Learned estimates of DFT results for known or invented materials:

Calculations on Ag$_4$Hf$_2$(PO$_4$)F$_9$ (space group P2$_1$/c, No. 14) with ML-r2SCAN shifted to the HSE06 gap yield a photon energy at which the direct absorption coefficient reaches 10 μm⁻¹ of 5.88 eV.
Calculations on MnGeCoO$_6$ (space group P312, No. 149) with ML-r2SCAN+U shifted to the HSE06 gap yield a photon energy at which the direct absorption coefficient reaches 10 μm⁻¹ of 2.42 eV.
Calculations on Mg$_2$CaV$_3$O$_8$ (space group R$\bar{3}$, No. 148) with ML-r2SCAN+U shifted to the HSE06 gap yield a photon energy at which the direct absorption coefficient reaches 10 μm⁻¹ of 1.91 eV.
Calculations on Se$_{12}$H$_{19}$BGe$_4$ (space group P$\bar{1}$, No. 2) with ML-r2SCAN+rVV10 shifted to the HSE06 gap yield a photon energy at which the direct absorption coefficient reaches 10 μm⁻¹ of 3.83 eV.
With ML-r2SCAN shifted to the HSE06 gap, we obtain for NaGaSe$_2$ (space group P2$_1$/c, No. 14) a photon energy at which the direct absorption coefficient reaches 10 μm⁻¹ of 3.62 eV.
With ML-r2SCAN+U shifted to the HSE06 gap, we obtain for Ca₃CrMn₂O₄Si (space group C2/c) a photon energy at which the direct absorption coefficient reaches 10 μm⁻¹ of 2.09 eV.
With ML-r2SCAN+rVV10 shifted to the HSE06 gap, we obtain for Fr$_2$RbTlTeS (space group C2/m, No. 12) a photon energy at which the direct absorption coefficient reaches 10 μm⁻¹ of 2.74 eV.
Calculations on Ba3Hf2O7 (space group I4/mmm) with ML-r2SCAN shifted to the HSE06 gap yield a photon energy at which the direct absorption coefficient reaches 10 μm⁻¹ of 6.05 eV.
Calculations on TiTeSe$_2$O$_8$ (space group Ibca, No. 73) with ML-r2SCAN+rVV10 shifted to the HSE06 gap yield a photon energy at which the direct absorption coefficient reaches 10 μm⁻¹ of 3.99 eV.
With ML-r2SCAN+rVV10 shifted to the HSE06 gap, we obtain for C15H17AuClN5 (space group P-1) a photon energy at which the direct absorption coefficient reaches 10 μm⁻¹ of 4.55 eV.
With ML-r2SCAN+rVV10 shifted to the HSE06 gap, we obtain for RbAg$_2$TaSe$_4$ (space group Ama2, No. 40) a photon energy at which the direct absorption coefficient reaches 10 μm⁻¹ of 3.06 eV.
With ML-r2SCAN shifted to the HSE06 gap, we obtain for La$_2$SnO$_2$S$_3$ (space group Pnma, No. 62) a photon energy at which the direct absorption coefficient reaches 10 μm⁻¹ of 3.63 eV.
With ML-r2SCAN shifted to the HSE06 gap, we obtain for Ag2CuF8 (space group P21/c) a photon energy at which the direct absorption coefficient reaches 10 μm⁻¹ of 2.85 eV.
With ML-r2SCAN+U shifted to the HSE06 gap, we obtain for SnFe$_2$VO$_6$ (space group R3, No. 146) a photon energy at which the direct absorption coefficient reaches 10 μm⁻¹ of 2.28 eV.
With ML-r2SCAN+U shifted to the HSE06 gap, we obtain for CsU$_2$(PO$_4$)$_3$ (space group P2$_1$/c, No. 14) a photon energy at which the direct absorption coefficient reaches 10 μm⁻¹ of 5.64 eV.
With ML-r2SCAN+rVV10 shifted to the HSE06 gap, we obtain for Sc$_3$FeAg$_4$F$_{16}$ (space group P1, No. 1) a photon energy at which the direct absorption coefficient reaches 10 μm⁻¹ of 4.51 eV.
Calculations on C$_6$F$_{18}$Cl$_2$N$_2$O$_2$ (space group P$\bar{1}$, No. 2) with ML-r2SCAN+rVV10 shifted to the HSE06 gap yield a photon energy at which the direct absorption coefficient reaches 10 μm⁻¹ of 4.52 eV.
With ML-r2SCAN+rVV10 shifted to the HSE06 gap, we obtain for TlBiCdCl$_6$ (space group P$\bar{3}$1c, No. 163) a photon energy at which the direct absorption coefficient reaches 10 μm⁻¹ of 4.52 eV.
Calculations on Mn(HF2)2 (space group Fddd) with ML-r2SCAN shifted to the HSE06 gap yield a photon energy at which the direct absorption coefficient reaches 10 μm⁻¹ of 9.02 eV.
Calculations on Mn3H13P7O17 (space group P1) with ML-r2SCAN+U shifted to the HSE06 gap yield a photon energy at which the direct absorption coefficient reaches 10 μm⁻¹ of 7.35 eV.
With ML-r2SCAN+rVV10 shifted to the HSE06 gap, we obtain for RbCuH$_4$S$_2$O$_2$ (space group C2/m, No. 12) a photon energy at which the direct absorption coefficient reaches 10 μm⁻¹ of 3.72 eV.
Calculations on C2H6ClCuO7 (space group P21/c) with ML-r2SCAN+rVV10 shifted to the HSE06 gap yield a photon energy at which the direct absorption coefficient reaches 10 μm⁻¹ of 5.02 eV.
Calculations on In$_2$Ga$_4$Ag$_6$Se$_3$S$_9$ (space group P$\bar{1}$, No. 2) with ML-r2SCAN+rVV10 shifted to the HSE06 gap yield a photon energy at which the direct absorption coefficient reaches 10 μm⁻¹ of 3.08 eV.
Calculations on Sr3TeO6 (space group P21/c) with ML-r2SCAN shifted to the HSE06 gap yield a photon energy at which the direct absorption coefficient reaches 10 μm⁻¹ of 6.17 eV.